Surrogate-model predictions

When P-3m1 Sb2Te(0001) on Pm-3m Ba3SnO(100) is calculated with ML-estimated r2SCAN+rVV10, the work of separation is 1.2 J/m². We ran ML-estimated r2SCAN+rVV10 on a Mo2B (211)/HfIr3 (100) junction and found that its work of separation is 5.7 J/m². We ran ML-estimated r2SCAN+rVV10 on a Cr (111)/Ca2AsI (0001) junction (remark: this method failed a lab check: work of separation) and found that its work of separation is 0.5 J/m². We ran ML-estimated r2SCAN+rVV10 on an ErMg (100)/InTe (111) junction and found that its work of separation is 2.6 J/m². When a VNi3 (101)/InS (100) junction is calculated with ML-estimated r2SCAN+rVV10 (remark: this method failed a lab check: work of separation), the work of separation is 2.9 J/m². We ran ML-estimated r2SCAN+rVV10 on a VNi3 (001)/rhombohedral Ga2O3 (10-11) junction (remark: this method failed a lab check: work of separation) and found that its work of separation is 3.1 J/m². When a Ti2O (0001)/ZrGe2 (010) junction is calculated with ML-estimated r2SCAN+rVV10, the work of separation is 4.7 J/m². When Pm-3m ThRh3(110) on Ima2 Ba2In2O5(100) is calculated with ML-estimated r2SCAN+rVV10 (remark: this method failed a lab check: work of separation), the work of separation is 3.8 J/m². When a NbSi2 (10-10)/WTe2 (001) junction is calculated with ML-estimated r2SCAN+rVV10, the work of separation is 1.2 J/m². When a MnTiO3 (01-12)/K3As (10-10) junction is calculated with ML-estimated r2SCAN+rVV10, the work of separation is 0.7 J/m². We ran ML-estimated r2SCAN+rVV10 on a ScB12 (110)/YPd3 (111) junction and found that its work of separation is 3.5 J/m². When a NdHg (110)/LaRh2 (110) junction is calculated with ML-estimated r2SCAN+rVV10, the work of separation is 2.9 J/m². When Pm-3m TmIn3(100) on P63/mmc Ru2B3(10-12) is calculated with ML-estimated r2SCAN+rVV10, the work of separation is 3.2 J/m². When a Bi2O2Te (101)/SrZnO2 (001) junction is calculated with ML-estimated r2SCAN+rVV10, the work of separation is 0.7 J/m². When Cmcm BaZnOS(010) on I-4 ZnIn2Te4(001) is calculated with ML-estimated r2SCAN+rVV10, the work of separation is 0.5 J/m². When a CaCd2Sb2 (0001)/CuBSe2 (101) junction is calculated with ML-estimated r2SCAN+rVV10, the work of separation is 0.7 J/m².